Surrogate-model predictions

Within ML-HSE06, Fe on the Hf site next to Sn in place of one Hf atom in monoclinic HfO2 [P21/c] is found to have a binding energy (positive if they attract) (Fe_Hf(0) + Sn_Hf(0) → Fe_Hf–Sn_Hf(0)) of 0.04 eV.
An extra, interstitial Cu atom beside a W_Sc substitution in cubic Sc2O3 [Ia-3] was studied in ML-estimated HSE06 (remark: shallow levels aren't counted), where its ε(+1/0) measured down from the conduction band edge equals 1.12 eV.